Predictions of a model fitted to DFT for materials that may not exist

## tetragonal Mo3W2Sc (space group P4/mmm, #123)
ML-DFT (PBEsol) results
resistivity ρ at 300 K: 16 μΩ cm